Estimates for ideal, clean interfaces

At the ML-r2SCAN+rVV10 level, the P6_3/mmc Ta3AlC2(0001)/P4_2/mnm MgF2(101) interface (remark: this method failed a lab check: work of separation) shows a work per unit area to separate the interface into two free surfaces of 1.1 J/m².

At the ML-r2SCAN+rVV10 level, the F-43m CdTe(100)/R-3 CaSnO3(0001) interface shows a work per unit area to separate the interface into two free surfaces of 0.6 J/m².

At the ML-r2SCAN+rVV10 level, the P6_3/mmc WB2(0001)/Cmcm TlI(010) interface (remark: this method failed a lab check: work of separation) shows a work per unit area to separate the interface into two free surfaces of 1.2 J/m².

According to ML-r2SCAN+rVV10, P63/mmc Ti2AlC(0001) on Fm-3m ThSe(100) has a work per unit area to separate the interface into two free surfaces of 2.3 J/m².

According to ML-r2SCAN+rVV10, R-3m RbTmO2(10-14) on R-3m RbLuSe2(10-14) has a work per unit area to separate the interface into two free surfaces of 0.7 J/m².

At the ML-r2SCAN+rVV10 level, the Pm-3m ZrIr3(111)/P2_12_12 As2SO6(001) interface (remark: this method failed a lab check: work of separation) shows a work per unit area to separate the interface into two free surfaces of 1.4 J/m².

At the ML-r2SCAN+rVV10 level, the Pm-3m SrTl(111)/R-3m B13C2(0001) interface shows a work per unit area to separate the interface into two free surfaces of 2.6 J/m².

According to ML-r2SCAN+rVV10, the Pmmn Ag3Sn(100)/Cmcm BaZnOS(110) interface (remark: this method failed a lab check: work of separation) has a work per unit area to separate the interface into two free surfaces of 0.9 J/m².

At the ML-r2SCAN+rVV10 level, the P6_3/mmc Sm(0001)/Pm-3m TmTl(100) interface shows a work per unit area to separate the interface into two free surfaces of 2.3 J/m².

According to ML-r2SCAN+rVV10, I4/mcm Ta2B(101) on Pmn21 Cu3AsS4(010) (remark: this method failed a lab check: work of separation) has a work per unit area to separate the interface into two free surfaces of 3.7 J/m².

According to ML-r2SCAN+rVV10, the I4/mmm SrGa4(112)/Cmce Ba2PdF6(100) interface (remark: this method failed a lab check: work of separation) has a work per unit area to separate the interface into two free surfaces of 1.1 J/m².

At the ML-r2SCAN+rVV10 level, Fd-3m ZnGa2O4(100) on R-3m LiCoO2(10-14) shows a work per unit area to separate the interface into two free surfaces of 1.8 J/m².

At the ML-r2SCAN+rVV10 level, the interface between Re(0001) and anatase-structured TiO2(101) (remark: this method failed a lab check: a work of adhesion's change between two substrates) shows a reversible work per unit area to separate the interface into two free surfaces of 1.3 J/m².

According to ML-r2SCAN+rVV10, P42/n Zr3Si(100) on P63/mmc Lu(10-10) has a work per unit area to separate the interface into two free surfaces of 3 J/m².

According to ML-r2SCAN+rVV10, Pm-3m SmRh(111) on Pnma Ca3SiO(110) (remark: this method failed a lab check: work of separation) has a work per unit area to separate the interface into two free surfaces of 1.9 J/m².